Neural-network predictions for possibly hypothetical materials (not first-principles results).

1. CuSnY (space group P63mc, no. 186): ML-r2SCAN room-temperature resistivity 27.7 μΩ·cm